Surrogate-model predictions

| formula | method | work of separation [J/m²] |
|---|---|---|
| K2Te (111) [Fm-3m] covered by LaYO3 (110) [Pnma] | ML-predicted r2SCAN+rVV10 | 0.68 |